At the ML-r2SCAN+rVV10 level, ZrO₂–SiO₂–HfO₂ glass (62 mol% ZrO₂, 27 mol% SiO₂, 11 mol% HfO₂) (remark: a learned potential made the glass) shows a density of 5.06 g/cm³.

According to ML-HSE06, the (010) C₃H₇KN₈O₄ surface [P1̄, #2] (from the bulk band edges) has an ionization energy of 6.80 eV.